# Output of a DFT surrogate for materials that may not exist (not calculations)

ML-r2SCAN meta-GGA run on Y3RhPd2 (P4/mmm), (101) surface finished: work function = 3.14 eV
ML-r2SCAN meta-GGA run on CdTiN2 (P3m1) finished: electronic permittivity by r2SCAN = 11.5
ML-r²SCAN+rVV10 run on Cs2MgGeTe4 (Fddd, orthorhombic) finished: mean lattice thermal conductivity with one isotope of each element at 300 K by the Boltzmann equation in r2SCAN = 0.37 W/(m K)
ML-HSE06 hybrid DFT run on Pb4Zr3GeO12 (R3m) (remark: without LO-TO splitting) finished: top optical phonon = 819 cm⁻¹
ML-r2SCAN meta-GGA run on Ca4ZrN4 (P-1, triclinic), one calcium and one zirconium atom with their lattice sites swapped, charge: 0 finished: energy to exchange two nearby atoms = 1.55 eV
ML-r2SCAN meta-GGA run on Rh3Pt5 (P4/mmm, tetragonal) finished: plasma frequency = 7.10 eV
ML-r²SCAN+rVV10 with HSE06 band edges run on P-3m1 Nd2O2Se(0001) on R-3m RbSmO2(10-11), fit 2 (remark: 4f levels left out) finished: valence offset (film less substrate) = 1.75 eV
ML-HSE06 hybrid DFT run on Ca3BiN (Pm-3m), Te on Bi's site (remark: further charges may be stable) finished: transition level above valence band (+1/0) = 1.02 eV
ML-r2SCAN meta-GGA run on Mo2Au3(100) surface (C2/m, monoclinic) finished: work function = 4.83 eV
ML-r²SCAN with HSE06 band edges run on Hf2N2S (P-3m1, trigonal), Nb substitutional on Hf (remark: further charges may be stable) finished: transition level above valence band (0/-1) = 1.85 eV
ML-r²SCAN+rVV10 run on ordered SnSe0.5S0.5 (P-1, triclinic) finished: mean lattice thermal conductivity with one isotope of each element at 300 K by the Boltzmann equation in r2SCAN = 1.63 W/(m K)
ML-r²SCAN+rVV10 run on ZnInSnSb3 (C2221, orthorhombic) finished: shear modulus = 24.8 GPa